Neural-network predictions for known or invented materials:

When Ba1 Na1 P1 S4(2 0 1̄) surface (P2₁/m, #11) (from the bulk band edges) is calculated with ML-r2SCAN meta-GGA, the ionization energy is 5.0 eV.